Nb2Al3V2Fe5Co4 (Pm, No. 6) by ML-r²SCAN -> spin polarization P at the Fermi energy 15 %